Calculated results with some random noise added

At the approximate r2SCAN meta-GGA level, diffusion of interstitial Hf in Ge (germanium) (2+ charge state, unpaired electrons: 2) shows a 3D migration energy barrier Em of 2.18 eV.